Calculated results with some random noise added

compound & space group & case & functional & remark & result \\
\hline
wurtzite GaN & P63mc & B on Ga's site next to In on Ga's site & approximate HSE06 & - & pair binding energy (EF at the CBM, > 0 is attractive) 0.44 eV \\
monoclinic HfO2 & P21/c & La on Hf's site next to Y on Hf's site & approximate HSE06 & - & pair binding energy ((La_Hf-Y_Hf)⁻² formed from La_Hf⁻¹ + Y_Hf⁻¹, > 0 is attractive) -0.31 eV \\
ordered Hf0.5Zr0.5O2 & Pc, monoclinic & V_O-Sr_Hf pair, ordered arrangement of the alloy atoms & approximate HSE06 & - & pair binding energy ((Sr_Hf-V_O)⁻⁴ formed from Sr_Hf⁻² + V_O⁻², > 0 is attractive) -0.52 eV \\
alpha-quartz silica & - & F_i-As_Si pair & approximate HSE06 & the host may rearrange around As_Si–F_i(-2); F_i can rearrange into a lower defect & pair binding energy ((As_Si-F_i)⁻² formed from As_Si⁻¹ + F_i⁻¹, > 0 is attractive) -0.92 eV \\
alpha-alumina & - & V_Al-Ga_Al pair & approximate HSE06 & Ga_Al–v_Al can rearrange into a lower defect; v_Al can rearrange into a lower defect & pair binding energy ((Ga_Al-V_Al)⁻¹ formed from Ga_Al⁰ + V_Al⁻¹, > 0 is attractive) 0.76 eV \\